Cd2GeS4 [I-42m, No. 121], temperature: 300 by ML-r²SCAN+rVV10 → mean lattice thermal conductivity with one isotope of each element at 300 K by the Boltzmann equation in r2SCAN 4.2 W/(m K)
Hf2B2O7 [P-1, No. 2], temperature: 300 by ML-DFT (r2SCAN) → mean lattice thermal conductivity with one isotope of each element at 300 K by the Boltzmann equation in r2SCAN 7.5 W/(m K)
Li2Zr2Mo9S14 [R-3m] by ML-r²SCAN+rVV10 → mean lattice thermal conductivity with one isotope of each element at 300 K by the Boltzmann equation in r2SCAN 1.92 W/(m K)
LiTiRhSi [F-43m, No. 216], temperature: 300 by ML-r²SCAN+rVV10 → mean lattice thermal conductivity with one isotope of each element at 300 K by the Boltzmann equation in r2SCAN 23.5 W/(m K)
MgCO2 [I-42d, No. 122], evaluated at temperature T = 300 K by ML-DFT (r2SCAN) → isotopically pure lattice thermal conductivity 6.5 W/(m K)
TaAl4CoC6N10 [P-1, No. 2], evaluated at temperature T = 300 K by ML-DFT (r2SCAN) → isotopically pure lattice thermal conductivity 12.9 W/(m K)
LiRhS2 [R-3m] by ML-r²SCAN+rVV10 → mean lattice thermal conductivity with one isotope of each element at 300 K by the Boltzmann equation in r2SCAN 7.5 W/(m K)
InGa3(BO3)4 [R32], at 300 K by ML-DFT (r2SCAN) → isotopically pure lattice thermal conductivity 6.9 W/(m K)